Estimated by a model fitted to DFT

crystalline InGaZnO4, with Ga and Zn ordered in rows, interstitial Fe atom as a nearest neighbour of Si occupying one In site by ML-predicted HSE06 -> binding energy of the pair in charge state +3 -0.04 eV